Estimates from a network trained on simulations for possibly hypothetical materials (not first-principles results):

When LiLuPb2O6 [I4/mmm] (at 300 K) is calculated with ML-r²SCAN, the κ_lat is 2.71 W/m·K.

We ran ML-r²SCAN on Pd5Zn3 [Pbam] and found that its ε2 at 5 eV excluding the intraband (Drude) term is 5.56.

We ran ML-r²SCAN+rVV10 shifted to the HSE06 gap on MgGeAsP [I212121] and found that its Δn at 589 nm is 0.115.

When Ho2AtS2I [Pna21] is calculated with ML-r²SCAN shifted to the HSE06 gap+SOC, the ideal solar cell efficiency for a 0.5 μm thick absorber with direct absorption only is 3.4 %.